Estimates, from a fitted model

Columns: ML-estimated room-temperature thermal conductivity [W/(m K)]; ML-estimated formation enthalpy [eV atom⁻¹]; ML-estimated incompressibility [GPa]; ML-estimated isotropic shear modulus [gigapascals]; ML-estimated volume per atom [Å³]
Dy2Ni12As7 | 4.26, -0.58, 151, 60, 13.7
KRh(TeO4)2 [C2/c] | 2.86, -1.3, 72, 41.0, 13.7
Zr0.336Sc0.784Ir0.98Sb0.9 | 5.6, -1.0, 146, 62, 19.2
AgSe3 | 0.488, -0.01, 28.0, 11.8, 25
Yb0.68Sc1.32Si2O7 [No. 12] | 5.2, -3.5, 162, 72, 11.9
PtBr4 | 1.39, -0.36, 16.3, 8.5, 28
Na4ZrO4 | 2.94, -2.4, 60, 30.0, 14.7
Rb3La2I6Cl3 | 0.490, -2.0, 15.0, 7.0, 41
In0.98Ga0.02Sb0.01P0.99 | 21.8, -0.34, 68, 33.5, 25
Zr3Cd3I4 | 1.78, -0.75, 35.0, 18.4, 28
BeAl1.99Cr0.01O4 | 31.2, -3.4, 246, 162, 8.1
Mn3Si2Se6 | 3.07, -0.71, 35.8, 19.4, 23
RbAg2I3 [Pnma] | 0.163, -0.78, 11.5, 5.1, 38
CrIn2S3 | 1.55, -0.70, 45.2, 24.5, 22
Dy5Se7 [No. 12] | 3.75, -2.1, 72, 33.9, 25
NdMnCoO5 | 3.21, -2.4, 162, 73, 11.1